Surrogate-model predictions for possibly hypothetical materials (not calculations)

tetragonal HfSiS(001)/cubic PbS(100) interface
functional: ML-r2SCAN+rVV10
shortest distance across: 3.29 Å

pyrite-type PdAs2(100)/cubic SrTiO3(100) interface
functional: ML-r2SCAN+rVV10
shortest distance across: 1.84 Å

bcc Nb(110)/hexagonal CdS(0001)B interface
functional: ML-r2SCAN+rVV10
shortest distance across: 2.47 Å

rock-salt NaH(100)/fcc Al(111) interface
functional: ML-r2SCAN+rVV10
shortest distance across: 1.76 Å